{"compound": "AgVWO6", "space_group": "C2/m", "method": "ML-r²SCANh", "energy of formation [eV per atom]": -2.0}
{"compound": "Eu2BiZnO5", "space_group": "Cmc21", "method": "ML-hybrid DFT (HSE06)", "predicted band gap [eV]": 0.0}
{"compound": "EuDy₃B₈O₁₈", "space_group": "Cmmm", "method": "ML-r²SCAN and HSE06", "electronic permittivity": 3.2}
{"compound": "Mg₂GaPN₄", "space_group": "Pmn2₁", "system": "Fe substitutional on Mg", "method": "ML-DD-RSH-CAM", "remark": "further charges may be stable", "transition level above valence band (0/-1) [eV]": 4.7}